Predictions of a model fitted to DFT for real and hypothetical materials:

With ML-DD-RSH-CAM, we obtain for a sulfur-site vacancy (VS) in germanium(II) sulfide (GeS) (#62) (remark: further charges may be stable) a transition level above valence band (0/-1) of 1.09 eV.
Calculations on a nickel-site vacancy (VNi) in Ni2KSe3 (#166) with ML-r2SCAN+rVV10 with HSE06 band edges (remark: further charges may be stable) yield a transition level above valence band (0/-1) of 0.75 eV.
With ML-hybrid DFT (HSE06), we obtain for Al on Ge's site in Cu2MgGeO4 (I-4) (remark: further charges may be stable) a transition level above valence band (0/-1) of 0.36 eV.
With ML-DD-RSH-CAM, we obtain for nitrogen substituting for sulfur (NS) in lithium metathiogermanate (Li2GeS3) (#18) (remark: further charges may be stable) a transition level above valence band (0/-1) of 1.84 eV.